crystal; theory; remark; electron barrier [eV]
interface between VAu₂ and ZnO(0001); ML-r2SCAN with HSE06 band edges; this method failed a lab check; -0.59
Ni2B on β-Ga2O3(-201); ML-r2SCAN with HSE06 band edges; this method failed a lab check; 0.12
interface between RhTe and ZnO(0001̄); ML-r2SCAN with HSE06 band edges; this method failed a lab check; 1.40
interface between TiPt₃ and ZnO(101̄0); ML-r2SCAN with HSE06 band edges; this method failed a lab check; -0.08
interface between Ru₂Si and ZnO(101̄0); ML-r2SCAN with HSE06 band edges; this method failed a lab check; -0.12
IrGa on AlAs(110); ML-r2SCAN with HSE06 band edges; this method failed a lab check; 0.90
Ti3SiC2 on β-Ga2O3(-201); ML-r2SCAN with HSE06 band edges; this method failed a lab check; -0.36
interface between Ti₂AlC and Ge(001); ML-r2SCAN with HSE06 band edges; this method failed a lab check; 0.43
Nb5Si3 on Ga2AsSb(001); ML-r2SCAN with HSE06 band edges; this method failed a lab check; 0.13
interface between LaSe and N-terminated diamond(001); ML-r2SCAN with HSE06 band edges; this method failed a lab check; 3.38
interface between Zr₃Cu₄Si₂ and InAs(001); ML-r2SCAN with HSE06 band edges; this method failed a lab check; -0.41
interface between Pt₇Cu and β-Ga₂O₃(001); ML-r2SCAN with HSE06 band edges; this method failed a lab check; 1.47
NiP on Si(001); ML-r2SCAN with HSE06 band edges; this method failed a lab check; 0.55
NbNi3 on diamond(110); ML-r2SCAN with HSE06 band edges; this method failed a lab check; 4.38
interface between ScNi₂ and β-Ga₂O₃(2̄01); ML-r2SCAN with HSE06 band edges; this method failed a lab check; -0.25
NbGa3 on Ge(110); ML-r2SCAN with HSE06 band edges; this method failed a lab check; 0.55